Machine-learning estimates, not calculations

CoGe2(110) [Cmce]/TaNi3(100) [Pmmn]; ML-predicted r2SCAN+rVV10; ideal work of separation: 3.75 J/m²
Y5Si3(10-10) [P63/mcm]/NaBr(100) [Fm-3m]; ML-predicted r2SCAN+rVV10 (remark: this method failed a lab check: work of separation); ideal work of separation: 0.54 J/m²
ThNi2(10-11) [P6/mmm]/Sc5Ge3(0001) [P63/mcm]; ML-predicted r2SCAN+rVV10; ideal work of separation: 2.37 J/m²
Fe(100) [Im-3m]/ScPd3(100) [Pm-3m]; ML-predicted r2SCAN+rVV10; ideal work of separation: 4.06 J/m²
TaB2(10-11) [P6/mmm]/Zr2Si(101) [I4/mcm]; ML-predicted r2SCAN+rVV10; ideal work of separation: 3.36 J/m²
Dy(10-10) [P63/mmc]/CuAlO2(10-10) [P63/mmc]; ML-predicted r2SCAN+rVV10 (remark: this method failed a lab check: work of separation); ideal work of separation: 2 J/m²
LaNi2(110) [Fd-3m]/K3AuO(100) [Pm-3m]; ML-predicted r2SCAN+rVV10 (remark: this method failed a lab check: work of separation); ideal work of separation: 1.47 J/m²
Ag(001) on a VN(001) (rock salt type) substrate; ML-predicted r2SCAN+rVV10 (remark: this method has passed no lab check, and failed one on pairs that react); ideal work of separation: 1.4 J/m²
CrB(010) [Cmcm]/NbN(100) [Fm-3m]; ML-predicted r2SCAN+rVV10; ideal work of separation: 3.38 J/m²
GaP(100) [F-43m]/AgLaOS(102) [P4/nmm]; ML-predicted r2SCAN+rVV10; ideal work of separation: 1.07 J/m²
Au(001) on a LaAlO3(11−20) (rhombohedral perovskite type) substrate; ML-predicted r2SCAN+rVV10 (remark: this method failed a lab check: a work of adhesion's change between two substrates); ideal work of separation: 0.88 J/m²
NbPd3(112) [I4/mmm]/Ti2O(01-11) [P-3m1]; ML-predicted r2SCAN+rVV10; ideal work of separation: 3.56 J/m²
BaMg2Bi2(10-11) [P-3m1]/InSbS3(001) [Pnma]; ML-predicted r2SCAN+rVV10; ideal work of separation: 0.5 J/m²
La(100) [Fm-3m]/Mg2NF(100) [I41/amd]; ML-predicted r2SCAN+rVV10 (remark: this method failed a lab check: work of separation); ideal work of separation: 1.34 J/m²
ThSe(100) [Fm-3m]/Ru(10-11) [P63/mmc]; ML-predicted r2SCAN+rVV10; ideal work of separation: 3.09 J/m²
I4/m Ti5Se4(100) on Im-3m W(110); ML-predicted r2SCAN+rVV10; ideal work of separation: 2.11 J/m²
Pd(110) [Fm-3m]/YbPd(111) [Pm-3m]; ML-predicted r2SCAN+rVV10; ideal work of separation: 3.29 J/m²
La(111) on a Nb-terminated NbB2(0001) (aluminium diboride type) substrate; ML-predicted r2SCAN+rVV10 (remark: this method has passed no lab check, and failed one on pairs that react); ideal work of separation: 3.07 J/m²
Zr2InN(0001) [P63/mmc]/CoGa(110) [Pm-3m]; ML-predicted r2SCAN+rVV10; ideal work of separation: 4.17 J/m²
YSi2(101) [I41/amd]/Sr3Ti2O7(001) [I4/mmm]; ML-predicted r2SCAN+rVV10 (remark: this method failed a lab check: work of separation); ideal work of separation: 1.33 J/m²
LaPb3(110) [Pm-3m]/BaB2Se6(001) [Cmce]; ML-predicted r2SCAN+rVV10 (remark: this method failed a lab check: work of separation); ideal work of separation: 0.8 J/m²
CuPd(110) on IrO2(101) (rutile structure); ML-predicted r2SCAN+rVV10 (remark: this method has passed no lab check, and failed one on pairs that react); ideal work of separation: 2.21 J/m²
Zr(0001) on a HfO2(001) (tetragonal zirconia structure) substrate; ML-predicted r2SCAN+rVV10 (remark: this method failed a lab check: a work of adhesion's change between two substrates); ideal work of separation: 2.42 J/m²
ZnSiAs2(100) [I-42d]/KMgH3(100) [Pm-3m]; ML-predicted r2SCAN+rVV10; ideal work of separation: 0.98 J/m²